Values estimated by a neural network for real and hypothetical materials

We ran ML-r2SCAN with HSE06 band edges on Ge(100) contacted by ZrN (remark: this method failed a lab check) and found that its Schottky barrier height for electrons is 0.67 eV.